{"formula": "Y15MnO32", "sg": "Cm, No. 8", "xc": "ML-r2SCANh", "magnetisation [T]": 0.051}